Surrogate-model predictions

Calculations on a film of Fm-3m RaF₂(111) on P4₂/mnm FeGa₃(111) with ML-estimated r2SCAN+rVV10 yield an interfacial work of separation of 1.02 J m-2.

With ML-estimated r2SCAN+rVV10, we obtain for a film of P6₃/mmc Tc(10-11) on P2₁3 PtAl(110) an interfacial work of separation of 4.09 J m-2.